{"formula": "(0001) trigonal Mg₂Ga₂SeO₄ surface", "sg": "P3̄m1, #164", "xc": "ML-r2SCAN+rVV10", "ionization energy [eV]": 5.1}
{"formula": "rhombohedral Ba₆HfZrO₁₀", "sg": "R3̄, #148", "xc": "ML-r2SCAN meta-GGA", "static permittivity": 25}
{"formula": "(001) monoclinic MgO₂ surface", "sg": "P2₁/c, #14", "xc": "ML-r2SCAN meta-GGA", "surface energy [J/m2]": 0.9}
{"formula": "gallium telluride monolayer/Pt₃Sn(111) interface", "xc": "ML-r2SCAN+rVV10 with HSE06 band edges", "remark": "this method failed a lab check", "electron barrier [eV]": 0.8}
{"formula": "I4/mmm Sr2ZnN2(110) on Cmcm Ta3N5(001)", "xc": "ML-r2SCAN+rVV10 with HSE06 band edges", "valence offset (film less substrate) [eV]": 0.1}
{"formula": "amorphous germanium-silicon-tellurium-selenium (25 at.% Ge, 11 at.% Si, 38 at.% Te and 26 at.% Se)", "xc": "ML-r2SCAN+rVV10", "remark": "a learned potential made the glass", "formation energy [eV/atom]": -0.1}
{"formula": "(101̄2) trigonal Ac₃Sc₃Si₂Te₂Se₂ surface", "sg": "P3̄m1, #164", "xc": "ML-r2SCAN meta-GGA", "work function [eV]": 3.1}
{"formula": "monoclinic C₁₂H₁₄Cl₂NiO₄", "sg": "C2/c, #15", "xc": "ML-r2SCAN+rVV10", "mean electron mass [m_e]": 13}
{"formula": "Cu2ZnGe2", "sg": "P3m1", "xc": "ML-r2SCAN meta-GGA", "shear modulus [GPa]": 27}
{"formula": "monoclinic Rb₃Li₃Zr₃Al₂S₁₂", "sg": "P2₁/c, #14", "xc": "ML-r2SCAN meta-GGA", "shear modulus [GPa]": 19}
{"formula": "orthorhombic F₂Pd₂GeAl", "sg": "Ibam, #72", "xc": "ML-r2SCAN+rVV10", "plasma frequency [eV]": 3.9}
{"formula": "orthorhombic CsSm₂LiSe₄", "sg": "Cmcm, #63", "xc": "ML-r2SCAN+rVV10", "remark": "without LO-TO splitting", "top optical phonon [cm-1]": 340}
{"formula": "tetragonal Sr₄Sb₂O", "sg": "I4/mmm, #139", "case": "antimony on the oxygen site (Sb(O)), optimal growth conditions for forming the defect", "xc": "ML-r2SCAN+rVV10 with HSE06 band edges", "remark": "further charges may be stable", "formation energy with Fermi level in mid gap [eV]": 3.4}
{"formula": "tetragonal SrMg₈Zn₁₅S₂₄", "sg": "I4̄m2, #119", "case": "vacancy on the magnesium sublattice (V(Mg))", "xc": "ML-r2SCAN+rVV10 with HSE06 band edges", "remark": "further charges may be stable", "transition level above valence band (0/-1) [eV]": 1.2}
{"formula": "rhombohedral Ba₆CaHf(BO₃)₆", "sg": "R3̄, #148", "case": "indium-for-hafnium substitution (In(Hf))", "xc": "ML-r2SCAN with HSE06 band edges", "remark": "further charges may be stable", "transition level above valence band (0/-1) [eV]": 1.3}
{"formula": "triclinic KZn₂(HVO₄)(VO₄)", "sg": "P1̄, #2", "case": "vacancy on the hydrogen sublattice (v(H))", "xc": "ML-r2SCAN with HSE06 band edges", "remark": "further charges may be stable", "transition level above valence band (0/-1) [eV]": 1.6}